Estimated by a model fitted to DFT

{"formula": "zinc-blende CdTe", "sg": "F-43m", "case": "F on Te's site next to interstitial H", "xc": "ML-estimated HSE06", "remark": "shallow levels aren't counted", "E(+2/0) - E_VBM [eV]": 0.84}
{"formula": "HfO2", "sg": "Pca21", "case": "Fe on Hf's site next to P on O's site", "xc": "estimated HSE06", "remark": "shallow levels aren't counted", "E(+5/+4) - E_VBM [eV]": 1.52}
{"formula": "Ge", "case": "pair made of a substitutional oxygen dopant and the fluorine interstitial (O_Ge–Fᵢ)", "xc": "ML-estimated HSE06", "remark": "shallow levels aren't counted", "E(+1/−1) - E_VBM [eV]": 0.63}
{"formula": "c-BN", "case": "pair made of a fluorine-for-nitrogen substitution and the hydrogen interstitial (F_N–Hᵢ)", "xc": "ML-estimated HSE06", "remark": "shallow levels aren't counted", "E(+3/+1) - E_VBM [eV]": 1.2}
{"formula": "monoclinic HfZrO₄", "sg": "No. 7", "case": "pair made of a calcium-for-zirconium substitution and an oxygen interstitial (Ca_Zr–Oᵢ), ordered alloy structure", "xc": "ML-estimated HSE06", "remark": "shallow levels aren't counted", "E(−2/−4) - E_VBM [eV]": 2.55}
{"formula": "α-quartz SiO₂", "case": "pair made of a magnesium-for-silicon substitution and a silicon monovacancy (Mg_Si–V_Si)", "xc": "ML-predicted HSE06", "remark": "shallow levels aren't counted", "E(+1/0) - E_VBM [eV]": 1.05}
{"formula": "3C-SiC", "sg": "No. 216", "case": "pair made of a chlorine-for-carbon substitution and a selenium-for-carbon substitution (Cl_C–Se_C)", "xc": "estimated HSE06", "remark": "shallow levels aren't counted", "E(+2/+1) - E_VBM [eV]": 2.01}
{"formula": "GaP", "case": "pair made of the fluorine interstitial and the vanadium interstitial", "xc": "ML-HSE06", "remark": "shallow levels aren't counted", "E(0/−1) - E_VBM [eV]": 2.09}
{"formula": "ZnO", "case": "pair made of a cadmium-for-zinc substitution and a nitrogen-for-oxygen substitution (Cd_Zn–N_O)", "xc": "ML-estimated HSE06", "remark": "shallow levels aren't counted", "E(+3/0) - E_VBM [eV]": 0.54}
{"formula": "antiferrodistortive SrTiO₃", "case": "pair made of an iron-for-titanium substitution and a lanthanum-for-strontium substitution (Fe_Ti–La_Sr)", "xc": "ML-estimated HSE06", "remark": "shallow levels aren't counted", "E(+2/+1) - E_VBM [eV]": 0.8}
{"formula": "α-Al₂O₃", "sg": "No. 167", "case": "pair made of the copper interstitial and the potassium interstitial (Cuᵢ–Kᵢ)", "xc": "surrogate HSE06", "remark": "shallow levels aren't counted", "E(0/−2) - E_VBM [eV]": 8.01}
{"formula": "GaAs", "case": "pair made of a germanium-for-gallium substitution and the sodium interstitial (Ge_Ga–Naᵢ)", "xc": "estimated HSE06", "remark": "shallow levels aren't counted", "E(+2/0) - E_VBM [eV]": 1.19}
{"formula": "m-ZrO₂", "case": "pair made of a carbon-for-zirconium substitution and a phosphorus-for-zirconium substitution (C_Zr–P_Zr)", "xc": "ML-estimated HSE06", "remark": "shallow levels aren't counted", "E(+2/+1) - E_VBM [eV]": 0.77}
{"formula": "GaN", "case": "pair made of a germanium-for-gallium substitution and a silicon-for-nitrogen substitution (Ge_Ga–Si_N)", "xc": "surrogate HSE06", "remark": "shallow levels aren't counted", "E(+2/+1) - E_VBM [eV]": 0.57}
{"formula": "monoclinic Ga₂O₃", "case": "pair made of a phosphorus-for-oxygen substitution and the lithium interstitial (P_O–Liᵢ)", "xc": "surrogate HSE06", "remark": "shallow levels aren't counted", "E(+4/+2) - E_VBM [eV]": 1.47}
{"formula": "cubic Y2O3", "sg": "Ia-3", "case": "Cd on Y's site next to Zn on Y's site", "xc": "estimated HSE06", "remark": "shallow levels aren't counted", "E(−2/−4) - E_VBM [eV]": 5.58}
{"formula": "Si2N2O", "sg": "Cmc21", "case": "As on O's site next to F on O's site", "xc": "ML-predicted HSE06", "remark": "shallow levels aren't counted", "E(+2/+1) - E_VBM [eV]": 0.59}
{"formula": "InP", "case": "pair made of an indium monovacancy and the chlorine interstitial (V_In–Clᵢ)", "xc": "ML-estimated HSE06", "remark": "shallow levels aren't counted", "E(+1/0) - E_VBM [eV]": 0.19}
{"formula": "quartz-type GeO₂", "case": "pair made of a copper-for-germanium substitution and an oxygen interstitial (Cu_Ge–Oᵢ)", "xc": "ML-predicted HSE06", "remark": "shallow levels aren't counted", "E(+1/0) - E_VBM [eV]": 1.28}
{"formula": "zinc-blende BAs", "case": "pair made of an iron-for-boron substitution and a lanthanum-for-boron substitution (Fe_B–La_B)", "xc": "ML-estimated HSE06", "remark": "shallow levels aren't counted", "E(+1/−1) - E_VBM [eV]": 0.75}
{"formula": "wurtzite BeO", "case": "pair made of an arsenic-for-oxygen substitution and the nitrogen interstitial (As_O–Nᵢ)", "xc": "surrogate HSE06", "remark": "shallow levels aren't counted", "E(+2/+1) - E_VBM [eV]": 2.13}
{"formula": "bixbyite In₂O₃", "case": "pair made of a silver-for-indium substitution and the carbon interstitial (Ag_In–Cᵢ)", "xc": "ML-predicted HSE06", "remark": "shallow levels aren't counted", "E(+3/+2) - E_VBM [eV]": 0.2}
{"formula": "zinc-blende ZnS", "sg": "F-43m", "case": "Ag on Zn's site next to Mg on Zn's site", "xc": "estimated HSE06", "remark": "shallow levels aren't counted", "E(+1/0) - E_VBM [eV]": 0}
{"formula": "Si", "case": "pair made of the vacancy and the potassium interstitial (V_Si–Kᵢ)", "xc": "ML-predicted HSE06", "remark": "shallow levels aren't counted", "E(0/−1) - E_VBM [eV]": 0.69}